Surrogate-model predictions

Calculations on titanium at a hafnium site next to substitutional tungsten on the hafnium sublattice in polar orthorhombic HfO2 with surrogate HSE06 (remark: shallow levels aren't counted) yield a transition level above valence band (-1/-2) of 4.9 eV.
With surrogate HSE06, we obtain for a complex of Sc in place of one Si atom and Zn replacing a C atom in 4H-SiC (remark: shallow levels aren't counted) a -1/-2 ionization level above the VBM of 2.02 eV.
Calculations on interstitial Be with an extra Be atom between lattice sites as its nearest neighbour in wurtzite GaN with ML-estimated HSE06 (remark: shallow levels aren't counted) yield a transition level above valence band (+2/+1) of 3.04 eV.
With ML-estimated HSE06, we obtain for a complex of silicon replacing a zirconium atom and a copper interstitial in monoclinic ZrO2 (remark: shallow levels aren't counted) a thermodynamic +3/+2 level above the valence band of 0.53 eV.
Calculations on Ge at an Al site paired with Re in place of one Al atom in α-Al2O3 (R-3c) with surrogate HSE06 (remark: shallow levels aren't counted) yield a +3/+2 thermodynamic level (from VBM) of 2.49 eV.
With ML-predicted HSE06, we obtain for the Ga_N substitutional defect immediately neighbouring Al substituting for Si in beta-Si3N4 (P63/m) (remark: shallow levels aren't counted) a ε(+1/0) above the valence band maximum of 1.86 eV.
With ML-HSE06, we obtain for N on B's site next to Sn on B's site in bulk hexagonal BN (remark: shallow levels aren't counted) a location of ε(+1/0) above the valence band edge of 3.2 eV.
With ML-estimated HSE06, we obtain for the B_Zn-Ga_Se complex in zinc-blende ZnSe (F-43m) (remark: shallow levels aren't counted) a transition level above valence band (+2/+1) of 0.26 eV.
With ML-HSE06, we obtain for a La atom occupying a Hf site paired with a Cu interstitial in HfZrO4 (Pc) (an ordered alloy) (remark: shallow levels aren't counted) a ε(+1/0) above the valence band maximum of 2.47 eV.
Calculations on arsenic replacing a lanthanum atom next to a manganese atom at an interstitial site in hexagonal La2O3 (P-3m1) with ML-estimated HSE06 (remark: shallow levels aren't counted) yield a -4/-5 level relative to the VBM of 5.03 eV.
Calculations on Sc on Ge's site next to interstitial C in alpha-quartz GeO2 (P3121) with ML-predicted HSE06 (remark: shallow levels aren't counted) yield a ε(+2/+1) − E_V of 0.54 eV.
With ML-HSE06, we obtain for a Mg_Ga substitution paired with an extra, interstitial copper atom in β-Ga2O3 (remark: shallow levels aren't counted) a ε(+2/+1) above the valence band maximum of 0.27 eV.
With surrogate HSE06, we obtain for Ti on the In sublattice with I on the O sublattice as its nearest neighbour in bixbyite In2O3 (remark: shallow levels aren't counted) an energy of the +4/+2 transition above the valence band top of 0.38 eV.
With ML-predicted HSE06, we obtain for Re at a site normally held by W and the Sn-on-W substitution on neighbouring sites in 2H-WSe2 (P63/mmc) (remark: shallow levels aren't counted) a transition level above valence band (0/-1) of 0.31 eV.
With ML-estimated HSE06, we obtain for the F_O-Sc_Si complex in HfSiO4 (I41/amd) (remark: shallow levels aren't counted) a position of the 0/-2 level above the VBM of 6.07 eV.
Calculations on the 1NN complex of Ba on the Mg sublattice with a single Zn atom replacing Mg in MgO (Fm-3m) with ML-estimated HSE06 (remark: shallow levels aren't counted) yield a thermodynamic charge transition level (+2/+1) from the valence band of 0.24 eV.
Calculations on Sc substituting for O paired with the Ga_Sc substitutional defect at nearest-neighbour distance in bixbyite Sc2O3 with surrogate HSE06 (remark: shallow levels aren't counted) yield a 0/-1 charge-state transition energy above the VBM of 4.29 eV.